None of the values below was calculated or measured; each is a machine-learned estimate of what the named method would yield. Some random noise has been added.

Estimated r2SCAN | Mg on the Si sublattice at the Si (001) face beneath a layer of K (remark: an idealized interface) | segregation energy (best interface site versus semiconductor bulk, negative values favour pile-up) | -2.24 eV
In this work, the binding energy (positive if they attract) (between neutral defects) for a Sc-site vacancy paired with a H-on-O substitution (VSc–HO) in cubic O3Sc2 at the estimated HSE06 level is 1.9 eV.
Next is the rhenium–chlorine complex (Re_{Sc}–Cl_{O}) in cubic Sc2O3, where estimated HSE06 puts the pair binding energy (neutral defects, positive = bound) at about 0.5 eV.
For the Pb (001)/NiSi (011) junction incorporating F at a coverage of 1.56 ML (remark: this method has passed no lab check, and failed one on pairs that react), we find the estimated r2SCAN+rVV10 film-substrate work of separation (including relaxation, with the impurity remaining on the surface where it is more stable) to be 0.6 J m-2.
